Approximate values: calculated results with some random noise added.

Property: migration barrier (in all three dimensions); system: Nb migration by the vacancy mechanism in Pt (Fm-3m, fcc, on Pt's site, paired with a vacancy of Pt) (remark: The lowest form has the vacancy as far from the guest as the definition allows, so they may repel, and be kept together only by the definition); approximate r2SCAN value: 2.2 eV.
Question: For Ga on Zn's site next to N on O's site in wurtzite ZnO (P63mc), what is the lowest energy found relative to the nearest pair (charge 0, 3.23 Å apart) in approximate r2SCAN? Answer: about 0.35 eV.
Evaluating the free energy of segregation to grain boundaries for aluminum containing dissolved calcium at 550 kelvin with approximate r2SCAN gives about -1.07 eV.
We consider Zn0.9375Cd0.0625S0.375Se0.625/Ge0.96875Sn0.03125 grown on Ge(110) (remark: this method failed a lab check: barrier for electrons), for which the approximate HSE06 + SOC electron barrier from the first layer into the second is 0.0 eV.
For C on O's site next to Ta on Hf's site in monoclinic HfO2 (P21/c) (remark: the host may rearrange around C_O–Ta_Hf(+5); C_O–Ta_Hf(+5) may not be converged), the approximate HSE06 metastable transition level above valence band (+6/+5) is about 1.1 eV.
The binding energy (positive if they attract) (between neutral defects) that approximate HSE06 assigns to Al on Si's site next to P on Si's site in 3C-SiC (F-43m) (remark: Al_Si(0) may not be converged) is about 2.3 eV.
The predicted binding energy (positive if they attract) (between neutral defects) for the Mg_Si–N_C complex in 4H-silicon carbide, using approximate HSE06, is about 4.27 eV.
If approximate HSE06 is used for diffusion of the Mg_In-Va_In complex in In2O3 (indium sesquioxide) (Ia-3, bixbyite, q=-4) (remark: The guest and the vacancy have formal charges of one sign, so they may repel, and be kept together only by the definition), the resulting migration barrier (in all three dimensions) is 1.9 eV.
Our approximate r2SCAN estimate of the segregation energy (from the interior of Si0.75Ge0.25) for Sn in place of Ge or Si at the interface of Si0.75Ge0.25 on Si(001) (1.69×10¹⁴ per cm²) (remark: the alloy is an ordered stand-in) is -0.02 eV.
The table lists the approximate r2SCAN+rVV10 with HSE06 band edges conduction offset (film less substrate) for rhombohedral CuAlO2(01-12) deposited on rhombohedral SrCN2(01-12) as about 0.1 eV.
The entry for CdPSe3 on GeSe (remark: this method failed a lab check: barrier for holes) records the approximate r2SCAN+rVV10 with HSE06 band edges hole barrier from the lower sheet into the upper as about 0.98 eV.
If approximate r2SCAN is used for diffusion of the Nb_Ir-Va_Ir complex in Ir (iridium), the resulting solute-vacancy binding energy (positive if they attract) is about -0.14 eV.
The short answer is that the approximate HSE06 binding energy (positive if they attract) (between neutral defects) for S on Si's site next to S on Si's site in diamond cubic Si (Fd-3m) is 2.7 eV.
Question: For In for Si in plane 5 (site 1, with 4 Si as neighbours) at a contact of amorphous Ni0.50Si0.50 on Si, sample 4, what is the shift of the electron barrier in approximate r2SCAN (VASP, relaxed, spin orbit: False)? Answer: about 0.45 eV.
The predicted segregation energy (from the interior of Si) for Te substituting for Ge or Si at the Si0.75Ge0.25/Si(110) heterointerface (1.19×10¹⁴ per cm²) (remark: the alloy is an ordered stand-in), using approximate r2SCAN, is 0.0 eV.
In approximate HSE06, the segregation energy (from the interior of Ge) associated with Cu as an interstitial at the interface of Ge on Si(110) (1.59×10¹⁴ per cm²) (remark: another sort of site lies lower) is -0.24 eV.
